Estimates, from a fitted model

# ML-estimated Debye temperature Θ_D [K]
TaHfP, 350
W3Ce, 240
AlMn6Ca3Ba3Sb9, 220
Zr6IrTe2, 280
K2P3Al8H27, 350
Ba0.49Sr0.51Pb3, 130
CoYb3, 140
V2Sm, 190